Approximate values from a learned model for possibly hypothetical materials (not simulated directly):

At the ML-DD-RSH-CAM level, N<sub>As</sub> in AsBaFMg (space group P4/nmm) (remark: further charges may be stable) shows an ε(0/−1) − E<sub>v</sub> of 2.58 eV. At the ML-DD-RSH-CAM level, Mg<sub>In</sub> in In<sub>4</sub>O<sub>12</sub>Pt<sub>3</sub> (space group P1) (remark: further charges may be stable) shows an ε(0/−1) − E<sub>v</sub> of 0.91 eV. According to ML-r²SCAN with HSE06 band edges, C<sub>O</sub> in tristrontium aluminate (space group C2/m) (remark: further charges may be stable) has an ε(0/−1) − E<sub>v</sub> of 3.04 eV. According to ML-DFT-HSE06, Zn<sub>As</sub> in AsRhSb (space group P2<sub>1</sub>/c) (remark: further charges may be stable) has an ε(0/−1) − E<sub>v</sub> of 0.00 eV. At the ML-DFT-HSE06 level, W on Mg's site in Mg9MoW2N12 (space group P-1) (remark: further charges may be stable) shows an ε(0/−1) − E<sub>v</sub> of 2.82 eV. At the ML-r²SCAN with HSE06 band edges level, As<sub>Sb</sub> in Al<sub>3</sub>Ge<sub>2</sub>O<sub>14</sub>SbSr<sub>3</sub> (space group P321) (remark: further charges may be stable) shows an ε(0/−1) − E<sub>v</sub> of 4.83 eV. According to ML-r²SCAN with HSE06 band edges, V<sub>Sr</sub> in AgAsO<sub>4</sub>Sr (space group Cmcm) (remark: further charges may be stable) has an ε(0/−1) − E<sub>v</sub> of 0.77 eV. According to ML-DFT-HSE06, N<sub>Se</sub> in barium hexaselenodiphosphate(IV) (space group P2<sub>1</sub>/c) (remark: further charges may be stable) has an ε(0/−1) − E<sub>v</sub> of 0.86 eV. At the ML-r²SCAN+rVV10 with HSE06 band edges level, Al<sub>Ge</sub> in germanium disulphide (space group Fdd2) (remark: further charges may be stable) shows an ε(0/−1) − E<sub>v</sub> of 1.06 eV. At the ML-DD-RSH-CAM level, Ni on Be's site in Be2SnGeAs4 (space group I-4) (remark: further charges may be stable) shows an ε(0/−1) − E<sub>v</sub> of 0.86 eV. According to ML-r²SCAN with HSE06 band edges, C<sub>O</sub> in As<sub>2</sub>O<sub>9</sub>Zn<sub>4</sub> (space group P2<sub>1</sub>/c) (remark: further charges may be stable) has an ε(0/−1) − E<sub>v</sub> of 2.95 eV. At the ML-r²SCAN with HSE06 band edges level, Al<sub>Zr</sub> in N<sub>2</sub>ZnZr (space group P3m1) (remark: further charges may be stable) shows an ε(0/−1) − E<sub>v</sub> of 0.08 eV. At the ML-DD-RSH-CAM level, Au_In in Cu2InBSe4 (space group #82) (remark: further charges may be stable) shows an ε(0/−1) − E<sub>v</sub> of 0.61 eV. At the ML-DFT-HSE06 level, V on Nb's site in KLi4NbS5 (space group P-1) (remark: further charges may be stable) shows an ε(0/−1) − E<sub>v</sub> of 1.89 eV. At the ML-r²SCAN+rVV10 with HSE06 band edges level, V<sub>Ge</sub> in germanium(II) telluride (space group Pnma) (remark: further charges may be stable) shows an ε(0/−1) − E<sub>v</sub> of 0.03 eV. At the ML-r²SCAN with HSE06 band edges level, Mg<sub>In</sub> in InO<sub>3</sub>Rh (space group R-3) (remark: further charges may be stable) shows an ε(0/−1) − E<sub>v</sub> of 0.62 eV.